A fitted model's guesses (not simulated directly)

[ML-r²SCAN] TlPd2Se3 [P-3m1, trigonal], neutral vacancy on the Se sublattice (V_{Se}), Se-rich: defect formation enthalpy ΔH_f = 2.01 eV
[ML-r²SCAN] TaRh3 [Pm-3m, cubic] (remark: without LO-TO splitting): highest Γ-point phonon frequency = 216 cm^-1
[ML-r2SCAN+rVV10] Cs2USe3S [Immm, orthorhombic]: hole eff. mass = 0.88 m_0
[ML-r2SCAN with HSE06's shift] melt-quenched amorphous hafnium silicon magnesium oxynitride (Hf0.66Si0.26Mg0.08O0.768N0.768) (remark: a learned potential made the glass; this method failed a lab check): estimated Tauc-plot optical bandgap = 3.60 eV
[ML-r²SCAN] ScGeNbO6 [Pbca, orthorhombic]: electronic contribution to the dielectric constant = 4.81
[ML-r2SCAN+rVV10 with HSE06 band edges] interface between Al(001) and PbF2(111): n-SBH = 1.80 eV
[ML-r2SCAN with HSE06 band edges] LaOs2 on diamond(001) (remark: this method failed a lab check): n-SBH = 4.03 eV
[ML-r2SCAN+D3] melt-quenched amorphous Se0.86Si0.14 (remark: a learned potential made the glass): ΔE_f = -0.11 eV per atom
[ML-r²SCAN] Al alloyed with P (T = 400 K): free energy change per solute atom on segregation from the bulk to grain boundaries = -0.63 eV
[ML-r2SCAN+rVV10 with HSE06 band edges] W(110) on Al2SiO5(101) (andalusite structure): n-SBH = 2.69 eV
[ML-r²SCAN] Zr3Hf on amorphous HfSiO4 with 2 O/nm² between them (remark: a learned potential made the glass; this method failed a lab check): EWF = 3.91 eV
[ML-r2SCAN+rVV10] monolayer InSe on Re(10-10): unrelaxed work of separation W_sep = 4.04 J m⁻²